Neural-network predictions for materials that may not exist

When HfOS [P4/nmm, no. 129] is calculated with ML-GW (G0W0@r2SCAN), the predicted energy band gap is 2.15 eV. When Rb9La3In6Ga6S26 [P63/mcm] is calculated with ML-HSE06 hybrid DFT, the predicted energy band gap is 2.68 eV. When RbNa₃BGa₃BiSb₁₅ [Pm, no. 6] is calculated with ML-HSE06 hybrid DFT, the predicted energy band gap is 0.78 eV. When PdAu₂Sn₂Te₂ [Cmc2₁, no. 36] is calculated with ML-HSE06 hybrid DFT, the predicted energy band gap is 0.00 eV. When BaSrMg₄Sb₃P [Ima2, no. 46] is calculated with ML-HSE06 hybrid DFT, the predicted energy band gap is 1.34 eV. When K₅SmSe₄ [C2/m, no. 12] is calculated with ML-HSEsol (remark: 4f levels left out), the predicted energy band gap is 2.81 eV. When RbDySn₄Ge₂O₁₄ [Pm, no. 6] is calculated with ML-HSE06 hybrid DFT (remark: 4f levels left out), the predicted energy band gap is 3.78 eV. We ran ML-HSE06 hybrid DFT on Sc₁₂Fe₆Zn [Im3̄, no. 204] and found that its predicted energy band gap is 0.00 eV. When GdNb₃O₆ [P6₃22, no. 182] is calculated with ML-HSE06 hybrid DFT, the predicted energy band gap is 2.06 eV. We ran ML-HSE06 hybrid DFT on BaZrGeS₄ [C2, no. 5] and found that its predicted energy band gap is 1.61 eV. We ran ML-DD-RSH-CAM with spin-orbit coupling on Sn₂Se₃SO₁₆ [I4, no. 79] and found that its predicted energy band gap is 6.66 eV. We ran ML-HSE06 hybrid DFT on CuPo(NO4)2 [C2/m] and found that its predicted energy band gap is 3.33 eV. When Zn₃CrN₄ [Pmn2₁, no. 31] is calculated with ML-HSE06 hybrid DFT, the predicted energy band gap is 2.27 eV. When BaTm₆Ge₇O₂₄ [P2₁/m, no. 11] is calculated with ML-HSE06 hybrid DFT (remark: 4f levels left out), the predicted energy band gap is 5.47 eV. We ran ML-HSE06 hybrid DFT on Li₂Ni₅MnO₈ [P4₂/mmc, no. 131] and found that its predicted energy band gap is 2.25 eV. We ran ML-HSE06 hybrid DFT on RbAl₃GeSb₂ [Ama2, no. 40] and found that its predicted energy band gap is 0.40 eV.